Estimates, from a fitted model

# ML-estimated volume per atom [Å³]; ML-estimated formation enthalpy [eV atom⁻¹]; ML-estimated Young's modulus [GPa]; ML-estimated bulk modulus [GPa]; ML-estimated thermal conductivity [W/(m K)]
Ba2FeCl7: 26.3 -2.18 31.8 28.5 1.12
Cd3Se2Cl2: 25.9 -0.94 36.5 35.8 0.87
Pr3NbO7: 14.50 -3.53 169 120 0.93
Ba2Mn1.92Sr0.08Bi2O: 28.9 -1.19 59 42.7 1.49
Ba3AlTe4F: 33.4 -2.00 44.4 33.2 0.72
ErPdAu [Pnma]: 19.20 -0.87 102 119 32.5
AgSi5H8Cl3O2: 16.73 -0.66 16.0 11.2 1.43
CaMgSnPd: 21.1 -0.70 79 64 24.1
Li2TiGe2O7 [P-1]: 11.36 -2.42 112 82 2.84
VNi2S4 [Fd-3m]: 16.32 -0.67 90 81 2.86
AlZnTeH5I [Pbca]: 20.0 -0.24 19.4 13.0 1.68
Ag3PRuS2F7: 15.58 -1.58 32.8 36.6 0.61
BaLi2V2FeO8: 12.53 -2.52 105 79 2.12
MoRu4: 13.96 -0.03 417 304 38.8
PbH4NTlO5: 12.66 -0.68 23.5 23.5 0.72
Pt2Rh: 14.57 0.01 247 276 83